- Ti5Co3Sc3Ca5O24 (space group P1): ML-r2SCAN+U hole density of states mass 8.8 m_e
- SrV10O15 (space group Cmce): ML-r2SCAN+U hole density of states mass 12.8 m_e
- Ga3Ac6Ca6N13 (space group P41212): ML-r2SCAN+rVV10 hole density of states mass 3.55 m_e
- WBiO3 (space group Pnma): ML-r2SCAN+U hole density of states mass 3.27 m_e
- UCu3Si2Te6 (space group C2/m): ML-r2SCAN+rVV10 hole density of states mass 1.33 m_e
- LiKTeF6 (space group I-43m): ML-r2SCAN hole density of states mass 17.7 m_e
- W4ScNa5O16 (space group I41/a): ML-r2SCAN hole density of states mass 14.0 m_e
- LaPoO3 (space group Pbcm): ML-HSE06 hole density of states mass 2.55 m_e